{"compound": "B2 ErCd", "method": "ML-r²SCAN", "resistivity ρ at 300 K [μΩ·cm]": 22.3}
{"compound": "Y3Hf3Nb4AlO22", "space_group": "P21/c", "method": "ML-r²SCAN", "total (electronic + ionic) dielectric constant": 28.5}
{"compound": "BaCuAl4", "space_group": "Imm2", "method": "ML-r²SCAN", "resistivity ρ at 300 K [μΩ·cm]": 20.4}
{"compound": "Ca6Ga5Al", "space_group": "Cmmm, No. 65", "method": "ML-r²SCAN", "bulk modulus B [GPa]": 41.1}
{"compound": "crystalline Hf3NbN4 gate electrode on a-HfO2, with 4.5 O/nm² at the interface", "method": "ML-r²SCAN", "remark": "a learned potential made the glass; this method failed a lab check", "eWF [eV]": 4.17}
{"compound": "BP(001)/TiCu interface", "method": "ML-r²SCAN", "areal energy density of the interface [J m-2]": 0.33}
{"compound": "Sr4Zn3Si5", "space_group": "P-6m2, No. 187", "method": "ML-r²SCAN", "predicted band gap [eV]": 0.00}
{"compound": "ZrHI3(130) surface", "space_group": "Ima2, No. 46", "method": "ML-r²SCAN", "surface energy σ [J m-2]": 0.05}